Estimated by a model fitted to DFT

With estimated hybrid DFT (HSE06), we obtain for the Hf<sub>Si</sub>–Lu<sub>Hf</sub> complex in HfSiO<sub>4</sub> (I4<sub>1</sub>/amd, #141) (remark: shallow levels aren't counted) a (+/0) CTL above the VBM of 0.39 eV. With ML-predicted hybrid DFT (HSE06), we obtain for the La<sub>Hf</sub>–Be<sub>i</sub> complex in ferroelectric orthorhombic HfO<sub>2</sub> a complex binding energy (energy cost of separating the pair) for La<sub>Hf</sub><sup>-</sup> + Be<sub>i</sub><sup>2-</sup> → (La<sub>Hf</sub>–Be<sub>i</sub>)<sup>3-</sup> of 0.32 eV. Calculations on the Be<sub>Si</sub>–C<sub>O</sub> complex in low quartz (SiO<sub>2</sub>) with estimated hybrid DFT (HSE06) (remark: shallow levels aren't counted) yield a (2+/+) CTL above the VBM of 2.88 eV. Calculations on the As<sub>In</sub>–S<sub>P</sub> complex in cubic InP (F-43m, #216) with estimated hybrid DFT (HSE06) yield a complex binding energy (energy cost of separating the pair) for As<sub>In</sub><sup>0</sup> + S<sub>P</sub><sup>+</sup> → (As<sub>In</sub>–S<sub>P</sub>)<sup>+</sup> of 0.71 eV. Calculations on the Ag<sub>In</sub>–Ti<sub>In</sub> complex in c-In<sub>2</sub>O<sub>3</sub> with estimated hybrid DFT (HSE06) (remark: shallow levels aren't counted) yield a (0/−) CTL below the CBM of 1.48 eV. With estimated DFT (r2SCAN), we obtain for Ti migration by the interstitial mechanism in Y2O3 (Ia-3) (bixbyite, charge +1) a migration barrier of 1.97 eV. With ML-predicted hybrid DFT (HSE06), we obtain for W on Ga's site next to interstitial N in InGaZnO4 (P2/m) (an ordered alloy) a complex binding energy (energy cost of separating the pair) for W<sub>Ga</sub><sup>3+</sup> + N<sub>i</sub><sup>0</sup> → (W<sub>Ga</sub>–N<sub>i</sub>)<sup>3+</sup> of 0.28 eV. With ML-predicted hybrid DFT (HSE06), we obtain for the S<sub>C</sub>–Cu<sub>i</sub> complex in 4H-SiC a complex binding energy (energy cost of separating the pair) for Fermi energy at the conduction band edge of 0.8 eV. Calculations on the Li<sub>Mg</sub>–Cl<sub>i</sub> complex in MgO (Fm-3m, #225) with ML-estimated hybrid DFT (HSE06) yield a complex binding energy (energy cost of separating the pair) for neutral pair from neutral constituents of 3.96 eV. Calculations on the P<sub>Ga</sub>–Cl<sub>i</sub> complex in hexagonal GaN with ML-estimated hybrid DFT (HSE06) yield a complex binding energy (energy cost of separating the pair) for P<sub>Ga</sub><sup>2+</sup> + Cl<sub>i</sub><sup>+</sup> → (P<sub>Ga</sub>–Cl<sub>i</sub>)<sup>3+</sup> of -0.7 eV. Calculations on Y on Zr's site next to interstitial O in HfZrO4 (Pc) (an ordered alloy) with ML-hybrid DFT (HSE06) yield a complex binding energy (energy cost of separating the pair) for neutral pair from neutral constituents of 0.73 eV. With surrogate hybrid DFT (HSE06), we obtain for the Br<sub>Si</sub>–In<sub>Si</sub> complex in c-Si a complex binding energy (energy cost of separating the pair) for Br<sub>Si</sub><sup>3+</sup> + In<sub>Si</sub><sup>-</sup> → (Br<sub>Si</sub>–In<sub>Si</sub>)<sup>2+</sup> of 1.99 eV.